* Ta-terminated Ta$_2$AlC(0001) with a Co(0001) overlayer: ML-r2SCAN+rVV10 (remark: this method failed a lab check) interfacial work of separation 5.34 J/m^2